Estimated by a model fitted to DFT

According to ML-predicted r2SCAN+rVV10, orthorhombic FeAl3Si2(110) with a cubic lithium(111) overlayer has a work of separation (WoS) of 1.8 J/m2.
According to ML-predicted r2SCAN+rVV10, I4/mmm K2MgH4(001) on P63/mmc MnTe(10-10) has a work of separation (WoS) of 0.3 J/m2.